# A fitted model's guesses (not calculations)

Crystal & Space group & Theory & Bulk modulus of elasticity [GPa] \\
\hline
CaGa₂P₂ & R3̄m, no. 166 & ML-r2SCAN & 71 \\
CsBa2Al2F11 & I4/mmm & ML-r2SCAN & 49 \\
Cu₃Ge₂Ga₂ & C2/m, no. 12 & ML-r2SCAN & 89 \\
BaMn₃S₄ & Ama2, no. 40 & ML-r2SCAN+rVV10 & 45 \\
MnSc₆O₃S₂ & C2/m, no. 12 & ML-r2SCAN & 116 \\
Al₅ZrAu₄ & P4/mmm, no. 123 & ML-r2SCAN & 126 \\
YSnSi & Cmcm, no. 63 & ML-r2SCAN & 73 \\
LiErP2S6 & P21/c & ML-r2SCAN & 32 \\